Rough figures, taken from calculations and perturbed at random.

For a system consisting of cubic MgTe2(100) covered by orthorhombic Pd7Se4(010) (remark: this method failed a lab check: work of separation), the approximate r2SCAN+rVV10 interface separation energy is 1.1 J m-2.
The table lists the approximate r²SCAN E(Ge site, 2nd Si0.25Ge0.75 atomic layer) − E(main interface site) for As substituting for Ge or Si at the interface of Ge grown on Si0.25Ge0.75(001) (1.59×10¹⁴ per cm²) (remark: the alloy is an ordered stand-in) as -0.07 eV.
Property: ΔG_seg (bulk → GB); system: molybdenum in ruthenium at 900 K; approximate r²SCAN value: 0.05 eV.
Within the approximate r2SCAN+rVV10 with HSE06 band edges approximation, the ΔEc (Mo0.75W0.25Te2 relative to PtTeS) for the 2D heterostructure W0.25Mo0.75Te2/PtTeS (remark: unreliable, as it has next to no gap) takes the value 1.4 eV.
[approximate r2SCAN+rVV10] The interface separation energy for tetragonal In2S3(001) covered by tetragonal Ba4Sb2O(001) is 0.62 J m-2.
Estimated binding energy of the complex (energy released on pairing) for (Lu_Hf–Li_i)⁺ formed from Lu_Hf⁰ + Li_i⁺ for Lu on Hf's site next to interstitial Li in monoclinic HfO2 (P21/c) (approximate HSE): about -0.20 eV.
According to approximate r²SCAN, the lowest site segregation energy ΔE_seg for indium in titanium at 750 K equals -0.13 eV.
The table lists the approximate HSE binding energy of the complex (energy released on pairing) for neutral defects for a defect pair of Si substituting for Ge and F substituting for O (Si_Ge–F_O) in quartz-type GeO2 as about -0.26 eV.
In the case of NiGa on top of 3C-SiC(110) (remark: this method failed its lab check), the hole barrier height from approximate r2SCAN with HSE06 band edges is about 1.7 eV.
